Estimates from a network trained on simulations (not calculations).

ML-r2SCAN+rVV10 predicts that tetragonal La5BaTe8 (space group I-4, tetragonal) has a formation energy per atom of -1.9 eV/atom.

ML-r2SCAN+rVV10 with HSE06 band edges predicts that Na (110) on a lithium niobate-type LiTaO3 (11−20) substrate has an n-SBH of 0.4 eV.

ML-DFT (r2SCAN) predicts that monoclinic HfMg2O4(100) (space group C2/m, monoclinic) has an E_vac − E_VBM of 6.5 eV.

ML-r2SCAN+rVV10 gives ITZO glass (Sn:Zn:In = 62:22:16) (remark: a learned potential made the glass) an elastic modulus of 120 GPa.

ML-r2SCAN+rVV10 gives 2L-YTe2Se (remark: this method failed a lab check) an interfacial work of separation of 0.39 J/m².

ML-DFT (r2SCAN) predicts that monoclinic Zr2HfLa6O15 (space group P2/c, monoclinic) has a formation energy per atom of -3.8 eV/atom.

ML-r2SCAN+rVV10 gives Ti-Hf-Pb-Al-O glass (cation ratio Ti:Hf:Pb:Al = 61:23:9:7) (remark: a learned potential made the glass) a mass per unit volume of 5.8 g/cc.

ML-HSE06 with spin–orbit coupling predicts that In0.625Ga0.375As0.6875P0.3125/In0.1875Ga0.8125As on In0.375Al0.625As(001) (remark: this method failed a lab check) has a barrier height for holes going from In0.625Ga0.375As0.6875P0.3125 to In0.1875Ga0.8125As of -0.1 eV.

ML-DFT (r2SCAN) predicts that tetragonal NiHo4B14 (space group P4/mnc, tetragonal) (remark: 4f levels left out) has a predicted E_gap of 0.0 eV.

ML-DFT (r2SCAN) gives the neutral As vacancy in monoclinic Sr3Ca2Fe7As14Pd21 (space group C2/m, monoclinic) (μ_As at the As-rich limit) an E_form of 1.9 eV.

ML-DFT (r2SCAN) predicts that orthorhombic Cu2ErSi2 (space group Pnn2, orthorhombic) has a bulk modulus of 126 GPa.

ML-r2SCAN+rVV10 with HSE06 band edges gives K (110) on a spinel-type ZnAl2O4 (001) substrate an n-SBH of 1.1 eV.

ML-r2SCAN with HSE06 band edges predicts that YPt3/BeTe (001) (remark: this method failed a lab check) has an n-SBH of 1.8 eV.

ML-r2SCAN on a learned potential's paths gives Sr migration by the vacancy mechanism in SrMgPtO4 (space group Pnma) (charge: 2, path: the easiest) a migration energy barrier of 1.6 eV.

ML-r2SCAN+rVV10 with HSE06 band edges gives P63/mcm Ti5Si3(0001) on Fm-3m CaO(100) (remark: this method failed a lab check) an n-SBH of 1.1 eV.

ML-DFT (r2SCAN) gives cubic V2GeMg (space group Fm-3m, cubic) a formation energy per atom of -0.1 eV/atom.

ML-r2SCAN with HSE06 band edges gives TiIr/ZnO (10-10) (remark: this method failed a lab check) an n-SBH of -0.2 eV.

ML-r2SCAN+rVV10 predicts that the ML WSi2N4/Ru (10-10) interface has a work per unit area to rigidly separate the interface of 0.6 J/m².

ML-DFT (r2SCAN) gives Cs2K5Au3 (space group Cmc21) a rigidity modulus of 3.9 GPa.

ML-hybrid DFT (HSE06) predicts that Sr2Pt(OH)8 (space group Imm2) has a static dielectric constant κ of 9.

ML-r2SCAN+rVV10 gives the (121) surface of CuGe2Te3 (space group Immm) an E_vac − EF of 4.8 eV.

ML-hybrid DFT (HSE06) predicts that triclinic SrAgF3 (space group P-1, triclinic) has a clamped-ion dielectric permittivity ε(∞) of 2.4.

ML-r2SCAN with hybrid band edges predicts that the Ge7Sn/a-Zr0.9Ga0.1O1.95 interface (remark: a learned potential made the glass; this method failed a lab check) has a barrier height for electrons going from Ge7Sn to Zr0.9Ga0.1O1.95 of 2.5 eV.

ML-DFT (r2SCAN) predicts that tetragonal Sn3In4Hg2 (space group I4/mmm, tetragonal) has a plasma frequency ωp of 7.7 eV.